Estimates from a network trained on simulations for known or invented materials (not simulated directly):

La0.47Si0.39Ti0.14O1.77 glass was studied in ML-r2SCAN+rVV10 (remark: a learned potential made the glass), where its elastic modulus (E) equals 80 GPa. Within ML-r2SCAN+rVV10, a potassium oxide (110)/gadolinium orthogallate (001) junction (remark: this method failed a lab check) is found to have a work of separation of 1.3 J m⁻². NaUI6 (C2) was studied in ML-r2SCAN+U+rVV10, where its formation energy per atom equals -1.0 eV per atom. CdMg2K3F9 (P-3m1) was studied in ML-DFT (r2SCAN), where its effective hole mass equals 5 m₀. Within ML-r2SCAN with HSE06 band edges, a carbon atom occupying an arsenic lattice site in FeAs4 (C2221) (in the growth that favours it most) (remark: further charges may be stable) is found to have a formation energy (EF = Eg/2) of 3.0 eV. A (101) slab of La5PS4 (I4/mmm) was studied in ML-RPBE, where its hydrogen adsorption energy calculated with the RPBE functional equals -0.2 eV. the BiBr3 bilayer was studied in ML-r2SCAN+rVV10 (remark: this method failed a lab check), where its work of separation equals 0.18 J m⁻². Within ML-DFT (r2SCAN), Mn3Ta5 (P4/mmm) is found to have a plasma frequency ωp of 4.6 eV.